Approximate values from a learned model for known or invented materials (not calculations):

When La₂YAu in P4/mmm, No. 123 is calculated with ML-DFT (r2SCAN), the elastic constant (C44) is 25.1 GPa.
We ran ML-DFT (r2SCAN) on LaFeGaSi₂ in I4̄m2, No. 119 and found that its elastic constant (C44) is 76.0 GPa.
We ran ML-r2SCAN+rVV10 on Y₂MoAl in R3m, No. 160 and found that its elastic constant (C44) is 32.6 GPa.
When Ca₃Ge₃Ga₂ in Cmcm, No. 63 is calculated with ML-DFT (r2SCAN), the elastic constant (C44) is 30.5 GPa.
We ran ML-DFT (r2SCAN) on Zr₄MoIn₃ in P4/mmm, No. 123 and found that its elastic constant (C44) is 59.6 GPa.
We ran ML-DFT (r2SCAN) on ordered Ta₀.₂₅Nb₁.₇₅N in P3̄1m, No. 162 and found that its elastic constant (C44) is 125.8 GPa.
When Nb₂Pd₉Bi in P4/mmm, No. 123 is calculated with ML-DFT (r2SCAN), the elastic constant (C44) is 67.6 GPa.
We ran ML-DFT (r2SCAN) on CsRb₂SiF₇ in P4/mbm, No. 127 and found that its elastic constant (C44) is 13.5 GPa.
When wolframite nickel tungstate is calculated with ML-r2SCAN+U, the elastic constant (C44) is 80.8 GPa.
We ran ML-DFT (r2SCAN) on CaAg₂In₂ in I4/mmm, No. 139 and found that its elastic constant (C44) is 15.2 GPa.
When Ti₃V₂Cu in Cmmm, No. 65 is calculated with ML-DFT (r2SCAN), the elastic constant (C44) is 60.4 GPa.
When LiMnFeH₆ in P321, No. 150 is calculated with ML-r2SCAN+U, the elastic constant (C44) is 47.2 GPa.
We ran ML-DFT (r2SCAN) on Ca₄NiCu₅ in P4/mmm, No. 123 and found that its elastic constant (C44) is 24.8 GPa.
When TiTaB₄ in Immm, No. 71 is calculated with ML-DFT (r2SCAN), the elastic constant (C44) is 243.0 GPa.
We ran ML-DFT (r2SCAN) on Sn45S16 in C2/m and found that its elastic constant (C44) is 25.7 GPa.
We ran ML-DFT (r2SCAN) on PdPtIn4 in P4/mmm and found that its elastic constant (C44) is 31.4 GPa.
We ran ML-DFT (r2SCAN) on ordered Ta₀.₅Nb₂.₅Rh in P4̄m2, No. 115 and found that its elastic constant (C44) is 74.5 GPa.
When MgTi11Zn3Ir8Rh in Cmme is calculated with ML-DFT (r2SCAN), the elastic constant (C44) is 90.6 GPa.
We ran ML-DFT (r2SCAN) on Zr₃In₂Hg₂S₅ in Pm3̄m, No. 221 and found that its elastic constant (C44) is 13.3 GPa.
When MnCo₄Au in F4̄3m, No. 216 is calculated with ML-DFT (r2SCAN), the elastic constant (C44) is 90.8 GPa.
We ran ML-r2SCAN+rVV10 on ZnGa₂TeS₃ in P2/m, No. 10 and found that its elastic constant (C44) is 23.2 GPa.
When PrU₂Al₂AgOs₃ in Imm2, No. 44 is calculated with ML-DFT (r2SCAN), the elastic constant (C44) is 44.7 GPa.
We ran ML-DFT (r2SCAN) on Ta₅WRu₄ in P4/mmm, No. 123 and found that its elastic constant (C44) is 84.8 GPa.
When CrPd₆Ge in P4/mmm, No. 123 is calculated with ML-DFT (r2SCAN), the elastic constant (C44) is 72.7 GPa.
When Pr₁₄H₃₀Hf₈O₄Pt in P1̄, No. 2 is calculated with ML-r2SCAN+rVV10, the elastic constant (C44) is 51.4 GPa.
When CrMnLaSi in F4̄3m, No. 216 is calculated with ML-DFT (r2SCAN), the elastic constant (C44) is 45.5 GPa.
When NiAl2TeO6 in C2/c is calculated with ML-r2SCAN+U, the elastic constant (C44) is 74.6 GPa.
We ran ML-DFT (r2SCAN) on Sr₅Sc₂Mn₆Nb₂O₁₈ in C2/m, No. 12 and found that its elastic constant (C44) is 60.6 GPa.
We ran ML-DFT (r2SCAN) on La₉Mg₂Zr₄Cd₁₈In₉ in P1̄, No. 2 and found that its elastic constant (C44) is 34.8 GPa.
We ran ML-DFT (r2SCAN) on Lu₂Be₂AlCu₃S₈ in Cm, No. 8 and found that its elastic constant (C44) is 37.4 GPa.
We ran ML-DFT (r2SCAN) on BaMn₂AlF₈ in P1̄, No. 2 and found that its elastic constant (C44) is 23.7 GPa.
We ran ML-DFT (r2SCAN) on Ca2Pt6As3 in P-62m and found that its elastic constant (C44) is 37.0 GPa.